Approximate values: calculated results with some random noise added.

Within approximate DFT (r2SCAN), the highest transition state energy for dopant hopping for the Co–vacancy pair moving on the Ta sublattice in bcc tantalum metal (Im-3m) comes to 1.41 eV.
For a system consisting of Mn migration by the vacancy mechanism in Ir (Fm-3m, fcc, on Ir's site, paired with a vacancy of Ir), the approximate DFT (r2SCAN) activation energy of diffusion is 4.18 eV.
Note that the approximate hybrid DFT (HSE06) binding energy of the complex (neutral defects, > 0 is attractive) for a complex of a Mg atom occupying a Hf lattice site and a F atom occupying an O lattice site in monoclinic hafnium dioxide (P21/c) is 5.0 eV.
Applied to a complex of a Mo atom occupying an In lattice site and a Ga atom occupying an In lattice site in cubic indium sesquioxide, approximate PBE0 gives the binding energy of the complex (Ga_In⁰ + Mo_In²⁺ -> (Ga_In–Mo_In)²⁺, > 0 is attractive) as about -0.1 eV.
In the case of Ga on Mg's site next to interstitial H in MgO (Fm-3m), the metastable (1-/2-) defect level below the bottom of the conduction band from approximate hybrid DFT (HSE06) is about 0.5 eV.
We consider Sn_Al or Sn_Ga at the AlN/GaN(0001) interface (2D concentration of 0.71×10¹⁴ atoms per cm²), for which the approximate DFT (r2SCAN) ΔE_seg (AlN bulk → interface) is about -0.1 eV.
For a 4H-SiC channel with an a-Zr0.6Ge0.4O2 dielectric (remark: a learned potential made the glass; this method failed a lab check: barrier for electrons), approximate r²SCAN with hybrid band edges gives the CBO (Zr0.6Ge0.4O2 minus 4H-SiC) as about -0.11 eV.
Based on approximate hybrid DFT (HSE06), the highest transition state energy for dopant hopping for the Ni–vacancy pair moving on the Ca sublattice in fluorite-type calcium difluoride (Fm-3m, q = -2, unpaired electrons: 2) is estimated at about 0.9 eV.
